Estimated by a model fitted to DFT

ML-estimated r²SCAN+rVV10 gives Nb3Au(100) covered by Ho(10-10) a work of separation per unit area of 3.48 J/m².